formula & functional & remark & barrier height Φ$_{Bn}$ [eV] \\
\hline
V$_{3}$Si(100)/NiF$_{2}$(100) Schottky contact & ML-r2SCAN+rVV10 with HSE06 band edges & this method failed a lab check & 2.5 \\